Estimates for ideal, clean interfaces

Within ML-estimated r²SCAN+rVV10, a film of AgMg(110) on ZnAl₂O₄(001) (remark: this method failed a lab check: a work of adhesion's change between two substrates) is found to have a work of separation of 1.3 J/m².

Within ML-estimated r²SCAN+rVV10, the Fm-3m RbI(100)/P2₁/m ZrSe₃(001) interface is found to have a work of separation of 0.2 J/m².

the I4/m Ti₅Se₄(100)/Fm-3m KH(110) interface was studied in ML-estimated r²SCAN+rVV10 (remark: this method failed a lab check: work of separation), where its work of separation equals 0.4 J/m².

the Pm-3m MgAu(110)/P6₃/mmc Zr₂InN(0001) interface was studied in ML-estimated r²SCAN+rVV10, where its work of separation equals 2.9 J/m².

Within ML-estimated r²SCAN+rVV10, the Ccce AuSn₄(001)/P2/c ZnWO₄(110) interface (remark: this method failed a lab check: work of separation) is found to have a work of separation of 0.7 J/m².

the Pm-3m CoAl(100)/Pnma IrGe(011) interface was studied in ML-estimated r²SCAN+rVV10, where its work of separation equals 4.1 J/m².

F-43m ZrCoBi(110) on P21/c NdSe2(10-2) was studied in ML-estimated r²SCAN+rVV10, where its work of separation equals 1.9 J/m².

Within ML-estimated r²SCAN+rVV10, the P6₃/mmc Ru(10-10)/Pm-3m MgAg(100) interface is found to have a work of separation of 3.1 J/m².

the R-3m RbHoSe₂(11-20)/Pnma SrCaGe(001) interface was studied in ML-estimated r²SCAN+rVV10, where its work of separation equals 0.9 J/m².

Mo(110) on N-ended Ta2N(−12−11) (ε-Fe2N structure) was studied in ML-estimated r²SCAN+rVV10 (remark: this method has passed no lab check, and failed one on pairs that react), where its work of separation equals 4.4 J/m².

the C2/m NbAs₂(20-1)/P6₃/mmc MnSb(10-11) interface was studied in ML-estimated r²SCAN+rVV10, where its work of separation equals 1.9 J/m².

the Fm-3m PtIn₂(110)/I-42d CuAlS₂(110) interface was studied in ML-estimated r²SCAN+rVV10 (remark: this method failed a lab check: work of separation), where its work of separation equals 0.8 J/m².